formula & symmetry & system & theory & remark & result \\
\hline
V₂MnLi₂O₇ & P4̄2₁m & - & ML-HSE06, on the structure from r²SCAN+U & - & high-frequency dielectric constant 3.15 \\
film of RbCaF₃(100) [Pm3̄m] on TeO₂(110) [P4₁2₁2] & - & - & ML-r²SCAN+rVV10 with HSE06 band edges & - & hole barrier from RbCaF₃ into TeO₂ -2.44 eV \\
SnTiCo₂ & Fm3̄m & point defect Va_Co×, Co-rich limit & ML-r2SCAN meta-GGA & - & E_form 0.77 eV \\
Re(101̄0) [P6₃/mmc] on a Si₂N₂O(010) [Cmc2₁] substrate, fit 4 & - & - & ML-r²SCAN+rVV10 & this method failed a lab check & ideal work of separation (W_sep) 2.79 J/m² \\